Estimated by a model fitted to DFT

| Formula | Method | Work of separation (WoS) [J/m2] |
|---|---|---|
| YbIn (111) on an YMg (110) substrate | ML-predicted r2SCAN+rVV10 | 1.92 |